Machine-learning estimates for possibly hypothetical materials.

[ML-r2SCAN+rVV10 with HSE06 band edges] Mg2SeO (P3m1, #156), O interstitial, in the growth limit that most favours this defect (remark: further charges may be stable): formation energy with the Fermi level at midgap = 2.1 eV
[ML-r2SCANh] strontium aluminum tantalate (Sr2AlTaO6) (Fm-3m, #225): static dielectric constant = 23